None of the values below was calculated or measured; each is a machine-learned estimate of what the named method would yield. Some random noise has been added.

Using ML-estimated HSE06, we find that the neutral-pair binding energy for Cd on the Si sublattice next to one Hf atom in place of a host Ge atom in SiGe, ordered as zinc blende (the real alloy is random) is 0.5 eV.
Using ML-estimated HSE06, we find that the interstitial trapping energy for Ge containing the Cu_i defect attached to the TeV cluster (remark: all defects neutral) is 3.3 eV.
Based on ML-estimated HSE06, the interstitial binding energy (relative to the existing neutral cluster and a distant neutral interstitial, positive if bound) for the complex formed when Na at an interstitial site joins a dopant-vacancy complex of composition P2V in Si (Fd-3m) is estimated at 2.8 eV.
In this work, the binding energy (separated minus paired, all defects neutral) for a defect pair in SiGe with an interstitial O atom next to the P_Ge substitutional defect at the ML-estimated HSE06 level is about 0.3 eV.
The short answer is that the ML-estimated HSE06 binding energy (cost of moving the two defects far apart, all species neutral) for the Mg-on-Ge substitution next to the Br_Si substitutional defect in SiGe is 3.03 eV.
Entry for SiGe, ordered as zinc blende (the real alloy is random) containing an extra Al atom between lattice sites and substitutional Ta on the Si site as nearest neighbours: ML-estimated HSE06 binding energy (cost of moving the two defects far apart, all species neutral) = 1.4 eV.
Applied to the first-neighbour pair formed by the Re_Ge substitutional defect and substitutional Ca on the Ge site in germanium (remark: all defects neutral), ML-estimated HSE06 gives the defect-pair binding energy as 1.5 eV.
In the case of the H_i defect directly beside the Pt_i defect in SiGe, ordered as zinc blende (the real alloy is random), the association energy (energy released on pairing, with all species neutral) from ML-estimated HSE06 is 1.8 eV.
With the ML-estimated HSE06 functional, the total binding energy (energy released on assembling the neutral cluster from isolated neutral defects) for a cluster of two Ga and two Zn substituted next to a vacancy in germanium works out to 3.19 eV.
The value we adopt for the ML-estimated HSE06 sequential binding energy (energy with which the preformed neutral cluster holds one further neutral interstitial) of an interstitial Fe atom bound to the Al3V cluster in Ge is 2.22 eV.
The binding energy (energy released when two neutral defects form a neutral pair) obtained with ML-estimated HSE06 for a defect pair in SiGe, ordered as zinc blende (the real alloy is random) with P on the Si sublattice next to one Cr atom in place of a host Ge atom is 2.27 eV.
